## (101̄)-oriented NiIn₂GeO₆ surface (P2₁/c, #14), from the bulk band edges
ML-DFT-HSE06 results
ionization potential: 7.40 eV

## Cs2HfS4 (Cmcm), (100) surface, from the bulk band edges
ML-DFT-r2SCAN results
ionization potential: 4.23 eV

## (11̄0)-oriented CsSbBrF₃ surface (P1̄, #2), from the bulk band edges
ML-DFT-r2SCAN results
ionization potential: 6.29 eV

## Sr2MnBiN (P21/m), (230) surface, from the bulk band edges
ML-DFT-HSE06 results
ionization potential: 3.47 eV